Estimates for ideal, clean interfaces

compound & functional & remark & interfacial work of separation [J m-2] \\
\hline
C2/m Pt3Si(10-1) on Pnma LaScO3(100) & estimated r2SCAN+rVV10 & this method failed a lab check: work of separation & 1.7 \\
chromium aluminum carbide (0001) on top of zirconium digermanide (021) & estimated r2SCAN+rVV10 & - & 3.9 \\
P63/mmc Os(10-11) on Pm-3m NbIr3(111) & estimated r2SCAN+rVV10 & - & 6.2 \\
I4/mcm Co2B(101) on P63/mmc Ti(0001) & estimated r2SCAN+rVV10 & - & 5.8 \\
Zr$_5$Al$_3$C(0001) on top of beryllium telluride (111)B & estimated r2SCAN+rVV10 & this method failed a lab check: work of separation & 2.3 \\
ZrMo$_2$(111) on top of TmIn$_3$(110) & estimated r2SCAN+rVV10 & - & 3.3 \\
VNi$_3$(001) on top of lanthanum stannate (100) & estimated r2SCAN+rVV10 & this method failed a lab check: work of separation & 1.9 \\
P-3m1 SnSe2(0001) on C2/m In2Si2O7(110) & estimated r2SCAN+rVV10 & - & 0.4 \\
zirconium tritelluride (001) on top of trichromium silicide (100) & estimated r2SCAN+rVV10 & - & 1.7 \\
technetium(10$\bar{1}$0) on top of manganese bismuth (10$\bar{1}$0) & estimated r2SCAN+rVV10 & - & 2.6 \\
NdPt$_2$(100) on top of titanium aluminide (110) & estimated r2SCAN+rVV10 & - & 3.6 \\
calcium(001)/corundum-type indium oxide (11$\bar{2}$0) & estimated r2SCAN+rVV10 & this method failed a lab check: a work of adhesion's change between two substrates & 2.9 \\
HfW$_2$(111) on top of niobium(111) & estimated r2SCAN+rVV10 & - & 5.6 \\
gold(111)/molybdenum trioxide (100) & estimated r2SCAN+rVV10 & this method failed a lab check: a work of adhesion's change between two substrates & 0.5 \\
strontium(111)/lithium phosphate (010) & estimated r2SCAN+rVV10 & this method failed a lab check: a work of adhesion's change between two substrates & 0.4 \\
LaCd(100) on top of hafnium monosilicide (110) & estimated r2SCAN+rVV10 & - & 2.4 \\